Rough figures, taken from calculations and perturbed at random.

The predicted formation energy ΔEf per vacancy for the Ta–vacancy pair moving on the W sublattice in tungsten (Im-3m, no. 229, bcc), using approximate r²SCAN, is 3.9 eV.
Density functional theory with approximate r²SCAN puts the formation energy ΔEf per vacancy for Zr migration by the vacancy mechanism in Cu (Fm-3m, fcc, on Cu's site, paired with a vacancy of Cu) at about 1.5 eV.
Method: approximate r²SCAN; property: formation energy ΔEf per vacancy; structure: the Cu–vacancy pair moving on the Mo sublattice in molybdenum (Im-3m, no. 229, bcc); value: about 2.62 eV.
The entry for the Ta–vacancy pair moving on the Ru sublattice in ruthenium (P6₃/mmc, no. 194, hcp) records the approximate r²SCAN formation energy ΔEf per vacancy as about 2.8 eV.
For the Si–vacancy pair moving on the Rh sublattice in rhodium metal (Fm-3m, no. 225, fcc), the formation energy ΔEf per vacancy at the approximate r²SCAN level of theory is 1.69 eV.
Modelling Cu migration by the vacancy mechanism in Ag (Fm-3m, fcc, on Ag's site, paired with a vacancy of Ag) with approximate r²SCAN, one finds that the formation energy ΔEf per vacancy is about 0.81 eV.
For the formation energy ΔEf per vacancy of the Mo–vacancy pair moving on the Ir sublattice in iridium (Fm-3m, no. 225, fcc), approximate r²SCAN yields about 1.6 eV.
In this work, the formation energy ΔEf per vacancy for the Ge–vacancy pair moving on the Ru sublattice in ruthenium (P6₃/mmc, no. 194, hcp) at the approximate r²SCAN level is about 2.89 eV.
At the approximate r²SCAN level, the formation energy ΔEf per vacancy for the Mn–vacancy pair moving on the Ni sublattice in nickel (Fm-3m, no. 225, fcc) is 1.80 eV.
Next is the Al–vacancy pair moving on the Cu sublattice in copper (Fm-3m, no. 225, fcc), where approximate r²SCAN puts the formation energy ΔEf per vacancy at about 1.30 eV.
With approximate r²SCAN, the formation energy ΔEf per vacancy for the Cr–vacancy pair moving on the Ru sublattice in ruthenium (P6₃/mmc, no. 194, hcp) is 2.82 eV.
